Estimates, from a fitted model

# ML-estimated energy gap [electron volts]; ML-estimated Debye θ [K]; ML-estimated thermal conductivity [W/(m K)]
lead barium iodide (Pb₀.₁Ba₀.₉I₂) | 4.0 130 0.492
Sm4Te3O4 | 1.5 250 3.87
AuCl₄KO₁₂ | 3.1 200 1.40
C₀.₉₂O₀.₀₈ | 2.0 800 42.8
beryllium cadmium bismuth sulfide (Be₂CdBi₂S₆) | 1.6 240 0.93
AsGa₃Se₃ | 1.8 260 2.41
Ag₉K₃P₄S₁₆ | 2.7 210 0.384
Ge₀.₉₃Sn₀.₀₇ | 0.54 340 9.6